## CaSe in Fm-3m, Ca migration by the interstitial mechanism, charge: 2, path: the easiest
ML-HSE06 on a learned potential's paths results
migration barrier: 0.9 eV